To the reader: each result here is what a machine-learned model estimates the named functional would give, not a calculation or measurement. Some random noise has been added.

With ML-estimated HSE06, the sequential binding energy (energy with which the preformed neutral cluster holds one further neutral interstitial) for a single Al interstitial held at a complex of one vacancy and four As on adjoining lattice sites in Si is 3.9 eV.
System: an extra N atom between lattice sites bound to a vacancy with one As on neighbouring lattice sites in silicon; functional: ML-estimated HSE06; capture energy (drop in energy on adding one neutral interstitial to the neutral cluster): 4.2 eV.
The complex binding energy (sum of the two neutral formation energies minus that of the neutral pair) obtained with ML-estimated HSE06 for the nearest-neighbour pair of the Ba_Si substitutional defect and Cd occupying one Si site in SiGe (F-43m) is 0.5 eV.
For a system consisting of the Se3V cluster in Si (Fd-3m) after capturing interstitial N, the ML-estimated HSE06 trap binding energy (last interstitial only, all species neutral, positive if trapped) is 1.60 eV.
In this work, the neutral binding energy (referenced to the two isolated neutral defects, positive if pairing is favoured) for the 1NN complex of O on the Ge sublattice with a single Hf interstitial in germanium at the ML-estimated HSE06 level is 3.1 eV.
Entry for silicon containing O at an interstitial site attached to a vacant site bordered by three Ge in substitutional positions: ML-estimated HSE06 interstitial detachment energy (cost of moving the added interstitial far from the cluster, all species neutral) = about 1.6 eV.
Within ML-estimated HSE06, the defect-pair binding energy (all species neutral, positive for attraction) for the nearest-neighbour configuration of an interstitial Cl atom and one Cl atom in an interstitial position in silicon comes to about 0.3 eV.
Q: What is the ML-estimated HSE06 pair binding energy (energy of the isolated neutral defects minus that of the neutral pair) for the Ni_i defect paired with an interstitial Cr atom at nearest-neighbour distance in germanium? A: about 0.7 eV.
If you need the binding energy of the added interstitial for germanium containing the F interstitial attached to the Si3V complex (remark: all defects neutral), ML-estimated HSE06 gives 2.1 eV.
System: a vacancy with two Se and one B on neighbouring lattice sites in Ge; functional: ML-estimated HSE06; total association energy (energy released when the vacancy and all dopants come together, all species neutral): about 4.8 eV.
